Wherever a method is named below, the value is a machine-learned estimate of what it would give, not a calculation or measurement. Some random noise has been added.

The ML-estimated HSE06 hybrid DFT number for the cluster binding energy (isolated neutral vacancy and dopants minus the neutral cluster) of a monovacancy with three B and one S substituted in its first shell in α-germanium is 2.9 eV.
The ML-estimated HSE06 hybrid DFT result for the capture energy (drop in energy on adding one neutral interstitial to the neutral cluster) of an interstitial Ni atom bound to the dopant-decorated vacancy SiV in α-germanium is about 3.7 eV.
The ML-estimated HSE06 hybrid DFT value of the complex binding energy (positive = bound) for neutral defects for substitutional Mo neighboring the vanadium interstitial in Ge is 2.40 eV.
In ML-estimated HSE06 hybrid DFT, the pair binding energy for neutral pair from neutral constituents (positive if bound) associated with a Zr–Cr defect pair (Zr<sub>i</sub>–Cr<sub>i</sub>) in zinc-blende GeSi (No. 216, ordered alloy structure) is 1.4 eV.
The binding energy (positive if they attract) (between neutral defects) that ML-estimated HSE06 hybrid DFT assigns to Hf on Ge's site next to interstitial Co in diamond-cubic Ge (Fd-3m) is 1.1 eV.
The binding energy (positive if they attract) (between neutral defects) obtained with ML-estimated HSE06 hybrid DFT for the complex formed by H in an interstitial position and a Fe substitutional in diamond-cubic germanium (Fd-3m) is 2.1 eV.
Here the binding energy (positive = bound) for neutral pair from neutral constituents for the Sc(Si)–Sc(Si) complex in diamond cubic silicon is given by ML-estimated HSE06 hybrid DFT as 2.19 eV.
Here the total cluster binding energy for a dopant-vacancy complex of composition InS2V in elemental silicon (remark: all defects neutral) is given by ML-estimated HSE06 hybrid DFT as about 7.4 eV.
Within ML-estimated HSE06 hybrid DFT, the total binding energy (energy released on assembling the neutral cluster from isolated neutral defects) for a cluster of one Bi and three Te substituted next to a vacancy in diamond cubic Si (Fd-3m) comes to 10.1 eV.
If you need the E_b (energy cost of separating the pair) for neutral defects for the O-Sc pair (O(i)–Sc(i)) in diamond cubic Si, ML-estimated HSE06 hybrid DFT gives about 1.1 eV.
The value we adopt for the ML-estimated HSE06 hybrid DFT binding energy Eb for neutral pair from neutral constituents (positive = bound) of Ga on Ge's site next to Re on Ge's site in diamond-cubic Ge (Fd-3m) is about -0.02 eV.
ML-estimated HSE06 hybrid DFT pair binding energy (neutral pair from neutral constituents, isolated defects minus complex) for a substitutional vanadium atom paired with a substitutional Fe atom in Ge: about 2.4 eV.
Estimated total neutral-cluster binding energy for a single BiIn3V defect in diamond cubic silicon (#227) (ML-estimated HSE06 hybrid DFT): 6.7 eV.
For a vacancy whose nearest neighbours include four P in diamond-cubic germanium with an extra Al atom between lattice sites attached (remark: all defects neutral), ML-estimated HSE06 hybrid DFT gives the stepwise interstitial binding energy as 3.92 eV.
[ML-estimated HSE06 hybrid DFT] The total vacancy-dopant binding energy for the vacancy-dopant cluster SbSV in diamond cubic Si (Fd-3m) (remark: all defects neutral) is 4.18 eV.
If ML-estimated HSE06 hybrid DFT is used for a pair made of a substitutional Mo atom and a substitutional Sc atom in silicon-I, the resulting Eb (neutral defects, energy released on pairing) is 2.2 eV.
The value we adopt for the ML-estimated HSE06 hybrid DFT overall binding energy of a vacancy decorated with one Bi and two Ga on adjacent substitutional sites in diamond-cubic Ge (Fd-3m) (remark: all defects neutral) is 2.8 eV.
In the ML-estimated HSE06 hybrid DFT description of a pair made of a Cd atom occupying a Si lattice site and a N atom occupying a Si lattice site (Cd_Si–N_Si) in zinc-blende Si0.5Ge0.5 (F-43m, chemically ordered alloy), the binding energy (> 0 is attractive) for neutral pair from neutral constituents is 1.6 eV.
